Approximate values from a learned model for materials that may not exist (not simulated directly)

Calculations on SrHAsO4·H2O (Pbca) with ML-r²SCAN+U yield a vibrational energy at 0 K of 137 meV per atom.